compound; symmetry; functional; elastic stiffness constant C11 [GPa]
Mn2NiSnGe2; R3m; ML-r2SCAN meta-GGA; 155
Ca2Pt7Zn3; P2/m; ML-r2SCAN meta-GGA; 240
Ba4Cu3Si; C2/m; ML-r2SCAN meta-GGA; 37
InZn3; Pnma; ML-r2SCAN meta-GGA; 95
Mn8O9; P-1; ML-r²SCAN+U; 233
Nd10Mo13N18; I-43m; ML-r2SCAN meta-GGA; 360
Ag3Si5As6; I-43m; ML-r²SCAN+rVV10; 123
Rh5Pd2; R-3m; ML-r2SCAN meta-GGA; 436
YPdIr2Si2; Pm; ML-r2SCAN meta-GGA; 298
CuMgMn3O8; C2/m; ML-r²SCAN+U; 240
Cs2RbZn6In3Se12; P-1; ML-r2SCAN meta-GGA; 53
ZrWSe4; P63/mmc; ML-r2SCAN meta-GGA; 144